Predictions of a model fitted to DFT for possibly hypothetical materials (not calculations).

Sr₂GeBi₂ (space group P2₁/c, no. 14)
functional: ML-r2SCAN+rVV10
bulk modulus: 33.7 GPa

CuNi3O6 (space group R3)
functional: ML-r2SCAN
bulk modulus: 215 GPa

AgSrTe₄ (space group P-3m1, no. 164)
functional: ML-r2SCAN+rVV10
bulk modulus: 37.4 GPa

La₄GeSe₄ (space group P-1, no. 2)
functional: ML-r2SCAN
bulk modulus: 52 GPa